tetragonal Ta4CoN [P4/mcc] by ML-DFT (r2SCAN) => Debye temperature of the mean phonon frequency 421 K